Machine-learning estimates for materials that may not exist (not simulated directly).

NaAgHgGe₇S₁₁ (110) surface (I-4, #82) by ML-r2SCAN -> surface energy σ 0.27 J/m²
CaPbV₂O₈ (C2/m, #12) by ML-r²SCAN+U (remark: without LO-TO splitting) -> highest optical phonon frequency at Γ 940 1/cm